compound, space group, case, functional, remark, result
"Fm-3m Ir(100) on Fm-3m CaO(100), fit 2", -, -, ML-r²SCAN+rVV10 with HSE06 band edges, this method failed a lab check, electron barrier 2.81 eV
YInSbPd2, P3m1, -, ML-GGA-PBEsol, -, formation energy -0.78 eV/atom
CsCrSb2TeS6, C2, -, ML-HSE, -, estimated band gap 2.05 eV
Ir7Cr(1 1 1) surface, P4/mmm, -, ML-r²SCAN, -, work function 5.17 eV
RbTaI6, C2/c, -, ML-HSE, -, estimated band gap 1.57 eV
Mg3PtSi4P8, P-4, "Vac_Pt, in the growth that favours it most", ML-r²SCAN with HSE06 band edges, further charges may be stable, formation energy with Fermi level in mid gap 1.72 eV
Sr3YIrO6, R-3c, -, ML-r²SCAN, -, static dielectric constant 13.3
Mg6Zr5Zn4Ru4Rh6(0001) surface, R-3m, -, ML-r²SCAN, -, work function 3.82 eV
AgVSe2(10-12) surface, P-3m1, -, ML-r²SCAN, -, work function 5.00 eV
RbFe(SiO3)2, R-3, -, ML-HSE, -, estimated band gap 4.08 eV
Zn26SnTe27(0001) surface, P3m1, from the bulk band edges, ML-r²SCAN+rVV10, -, ionization potential 4.72 eV
Tb on InP(110), -, -, ML-r²SCAN, -, interface energy -3.73 J/m²
"Fm-3m Ca (111)/P3_121 GaAsO4 (0001) stack, fit 3", -, -, ML-r²SCAN+rVV10 with HSE06 band edges, this method failed a lab check, electron barrier 0.23 eV
Sr2CuNiN2, Pmmm, -, ML-r²SCAN, -, shear modulus 50 GPa
CdIn4P4S, R3m, Sn on In's site, ML-r²SCAN+rVV10 with HSE06 band edges, further charges may be stable, transition level above valence band (+1/0) 1.38 eV
Ba3Ag3Au2, Cmcm, -, ML-r²SCAN, -, plasma frequency 2.54 eV